Estimates, from a fitted model

# ML-estimated shear modulus [GPa]; ML-estimated coefficient of thermal conductivity [W/(m K)]
Sn₁.₂Sb₁₀.₈Ni₄ 41 19.6
W₂Ho 68 20.0
Al₂Fe 90 9.2
NiZrGa₅ 49 27.8
Ca₁.₀₃Mn₀.₈₄Mg₀.₀₅₇₅Cd₀.₀₅₇₅Fe₀.₀₁₅C₂O₆ 40 3.69
CaMoF6 15 2.60
Zr₀.₉₂C₀.₀₈ 46 8.7
C0.3856Ge0.5784Nb 100 22.0